Estimated by a model fitted to DFT

We ran ML-predicted r²SCAN+rVV10 on NbP(001) grown on RhF3(10-14) (remark: this method failed a lab check: work of separation) and found that its separation work is 4.1 J/m².
When LaTe(100) grown on Ba4Sb2O(001) is calculated with ML-predicted r²SCAN+rVV10 (remark: this method failed a lab check: work of separation), the separation work is 0.52 J/m².
When Sr(0001) grown on Ca2AsI(0001) is calculated with ML-predicted r²SCAN+rVV10 (remark: this method failed a lab check: work of separation), the separation work is 0.41 J/m².
When V(110) grown on Co2Al9(011) is calculated with ML-predicted r²SCAN+rVV10, the separation work is 3.98 J/m².
When a Sc(0001) coating on Pt-terminated PtCoO2(0001) (delafossite type) is calculated with ML-predicted r²SCAN+rVV10 (remark: this method has passed no lab check, and failed one on pairs that react), the ideal work of separation (W_sep) is 7.01 J/m².
When Ta2Si(112) grown on ZrB12(111) is calculated with ML-predicted r²SCAN+rVV10, the separation work is 5.22 J/m².
When HfRu(110) grown on V(110) is calculated with ML-predicted r²SCAN+rVV10, the separation work is 4.71 J/m².
When LaN(100) grown on SnO2(101) is calculated with ML-predicted r²SCAN+rVV10, the separation work is 2 J/m².
When R-3m RbErO2(0001) on P63/mmc K3P(10-10) is calculated with ML-predicted r²SCAN+rVV10, the separation work is 0.49 J/m².
When P4/nmm ZrS(001) on I4/mcm Fe2B(001) is calculated with ML-predicted r²SCAN+rVV10, the separation work is 2.59 J/m².
When TmIn3(100) grown on Pd13Te3(100) is calculated with ML-predicted r²SCAN+rVV10, the separation work is 3.28 J/m².
We ran ML-predicted r²SCAN+rVV10 on Cu3Au(110) grown on TaMoN(001) and found that its separation work is 1.93 J/m².
When AuSn(10-10) grown on YGe(001) is calculated with ML-predicted r²SCAN+rVV10, the separation work is 1.75 J/m².
When CrB4(001) grown on ZrNi3(0001) is calculated with ML-predicted r²SCAN+rVV10, the separation work is 5.07 J/m².
When CuSe2(010) grown on ZnSnF6(01-12) is calculated with ML-predicted r²SCAN+rVV10 (remark: this method failed a lab check: work of separation), the separation work is 0.31 J/m².
We ran ML-predicted r²SCAN+rVV10 on Fm-3m ErSb(100) on I4/mcm CuAl2(110) and found that its separation work is 1.37 J/m².
We ran ML-predicted r²SCAN+rVV10 on Hf(0001) grown on CrB(021) and found that its separation work is 6.7 J/m².
When ZrIr3(111) grown on BiTaO4(010) is calculated with ML-predicted r²SCAN+rVV10 (remark: this method failed a lab check: work of separation), the separation work is 1.59 J/m².
When CaCN2(01-12) grown on CuRhO2(10-14) is calculated with ML-predicted r²SCAN+rVV10, the separation work is 0.67 J/m².
When Pt2B(0001) grown on SrSb2O6(10-11) is calculated with ML-predicted r²SCAN+rVV10 (remark: this method failed a lab check: work of separation), the separation work is 1.6 J/m².
We ran ML-predicted r²SCAN+rVV10 on Cu2GeTe3(010) grown on Hf3Al3C5(0001) and found that its separation work is 1.63 J/m².
We ran ML-predicted r²SCAN+rVV10 on Co(0001) on PtCoO2(11−20) (delafossite structure) (remark: this method has passed no lab check, and failed one on pairs that react) and found that its ideal work of separation (W_sep) is 3.13 J/m².
When NbRu(101) grown on Cu3TaS4(110) is calculated with ML-predicted r²SCAN+rVV10 (remark: this method failed a lab check: work of separation), the separation work is 2.42 J/m².
When TiSi2(010) [Cmcm] grown on YPd3(111) is calculated with ML-predicted r²SCAN+rVV10, the separation work is 3.27 J/m².